Estimates, from a fitted model

For each compound: ML-estimated bulk modulus [GPa]; ML-estimated linear thermal expansion coefficient [10⁻⁶/K]; ML-estimated room-temperature thermal conductivity [W/mK]
ZnAl = 78 23.4 140
orthorhombic GaSbS3 (Pnma, orthorhombic) = 27 11.8 1.4
AgRbTe = 24 27.0 1.0
RbGeC8 = 80 11.3 45
Ta1.98Nb0.02H0.94 = 210 8.2 33
CrTeClO3 = 43 13.4 2.2
Ni7Ba6F26 = 59 17.2 2.2
CuSi = 120 13.0 46
MoAs6 = 80 11.5 4.0
SrCaP3 = 51 13.3 2.1
chalcopyrite-type BeSiP2 = 100 4.3 61
As2La8S15 = 62 13.6 1.0
K3Sb2Cl9 = 15 33.0 0.56
SrCsH3 = 18 21.6 2.3
GaTb4Li3O9 = 120 12.0 2.0
As0.8In1.2Se0.006 = 55 14.6 3.0
Co2F7IK2Sr = 42 19.8 1.3
Ca0.7Ce0.3FeO2.833 = 150 9.9 3.6
HgSb2O6 = 140 6.5 8
RbC3 = 24 24.9 8
Rh4In2V2S7 = 90 10.1 2.9
Al4P2O9 = 90 9.8 6.1
Zn0.74Fe0.18Co0.016Ni0.064Cr1.99O4 = 200 6.4 6.6
Pb2GeF8 = 52 19.5 0.9